At the ML-HSE06 level, the (010) surface plane of GdO₄Sb in #15 (from the bulk band edges) shows an ionization energy of 8.65 eV. According to ML-HSE06, the (001) surface plane of I₄Rb₂Zn in #62 (from the bulk band edges) has an ionization energy of 6.14 eV. According to ML-HSE06, the (101) surface plane of Ag₂CaO₂ in #141 (from the bulk band edges) has an ionization energy of 4.78 eV. According to ML-HSE06, the (110) surface of SiO2 in P42/mnm (from the bulk band edges) has an ionization energy of 9.81 eV. At the ML-HSE06 level, the (100) surface plane of Bi₂Te₃ in #62 (from the bulk band edges) shows an ionization energy of 5.20 eV. According to ML-r2SCAN, the (112) surface plane of K₃NaSi₄ in #14 (from the bulk band edges) has an ionization energy of 2.59 eV. According to ML-r2SCAN, the (010) surface plane of As₃Bi₃La₂Te₁₂ in #12 (from the bulk band edges) has an ionization energy of 4.98 eV. At the ML-HSE06 level, the (100) surface plane of C₅H₉ClN₆O₂ in #4 (from the bulk band edges) shows an ionization energy of 6.78 eV. At the ML-HSE06 level, the (111) surface plane of BaCaO₆Zr₂ in #123 (from the bulk band edges) shows an ionization energy of 6.20 eV. According to ML-r²SCAN+rVV10, the (110) surface plane of Cd₂SSe in #122 (from the bulk band edges) has an ionization energy of 6.12 eV. At the ML-r2SCAN level, the (101̄0) surface plane of Be₃CsO₄Rb in #154 (from the bulk band edges) shows an ionization energy of 3.31 eV. At the ML-r2SCAN level, the (101̄0) surface plane of MgNb₂O₄ in #164 (from the bulk band edges) shows an ionization energy of 3.88 eV. According to ML-r2SCAN, the (20-1) surface of Co2Ga4O9 in C2/m (from the bulk band edges) has an ionization energy of 7.84 eV. At the ML-HSE06 level, the (001) surface plane of Ac₂Te₃ in #62 (from the bulk band edges) shows an ionization energy of 4.73 eV. According to ML-r2SCAN, the (10-14) surface of ScBO3 in R-3c (from the bulk band edges) has an ionization energy of 7.58 eV. At the ML-HSE06 level, the (011̄5) surface plane of As₂BaMg₂O₈ in #148 (from the bulk band edges) shows an ionization energy of 8.90 eV.